Mg₂Ga₉Al in P4/mmm, tetragonal was studied in ML-r²SCAN, where its imaginary relative permittivity (2nk) at 633 nm equals 21.8.